Source of all values: a machine-learned model estimating the named method's output, not calculations or measurements. Some random noise has been added.

For a system consisting of C at an interstitial site and substitutional Mo on the Zn site in adjacent positions in the ZnTe (F-43m) lattice, the ML-HSE06 binding energy (neutral pair relative to its separate neutral parts, positive if bound) is about 4.6 eV.
System: an interstitial Na atom at the interface of Si(001) with an overlayer of Ir (remark: an idealized interface); functional: ML-r2SCAN; solute segregation energy (energy with the dopant at its preferred interface site less that with it in the semiconductor): about -2.11 eV.
Result for a dopant-vacancy complex of composition C2V in Si after capturing the F_i defect, ML-HSE06 level, capture energy (drop in energy on adding one neutral interstitial to the neutral cluster): 3.3 eV.
According to ML-r2SCAN, the interfacial dopant segregation energy for one Zn atom in an interstitial position where TaIr3 meets Si(110) (remark: an idealized interface) equals -2.3 eV.
System: the Ga-on-Si substitution at the Sb/Si(111) interface (remark: an idealized interface); functional: ML-r2SCAN; dopant segregation energy (best interface site relative to the semiconductor interior, negative if the interface is preferred): about -0.7 eV.
Result for a complex of one vacancy and four Se on adjoining lattice sites in Ge, ML-HSE06 level, total binding energy (energy released on assembling the neutral cluster from isolated neutral defects): about 8.6 eV.
The interface segregation energy (referenced to the dopant inside the semiconductor, negative if the best interface site attracts it) that ML-r2SCAN assigns to the Ge_Si substitutional defect at the buried interface of ZrAs-covered Si(111) (remark: an idealized interface) is about 0.0 eV.
Turning to an extra O atom between lattice sites paired with one N atom in place of a host Te atom at nearest-neighbour distance in zinc-blende ZnTe, the ML-HSE06 pair binding energy (energy of the isolated neutral defects minus that of the neutral pair) amounts to 0.5 eV.
The ML-HSE06 value of the defect-pair binding energy (all species neutral, positive for attraction) for Mg occupying one Mo site directly beside one Li atom in an interstitial position in bulk 2H-MoS2 is 1.6 eV.
For the first-neighbour pair formed by a single N atom replacing O and an extra Fe atom between lattice sites in Ga2O3 (remark: all defects neutral), we find the ML-HSE06 binding energy to be about 2.85 eV.
Modelling Cr(110) bonded to sinoite-type Si2N2O(110) with N at a coverage of 0.83 ML in between (remark: not checked against measurements) with ML-r2SCAN, one finds that the work of separation after relaxation is about 1.15 J/m2.
Evaluating the work of separation after relaxation for the interface between Al(111) and rock salt-type HfC(110) containing 3.3 atoms/nm² of S (remark: not checked against measurements) with ML-r2SCAN gives 2.5 J/m2.
